Values estimated by a neural network for known or invented materials:

At the ML-r2SCANh level, Pr2SnSi2S8 (#9) shows a static k value of 16.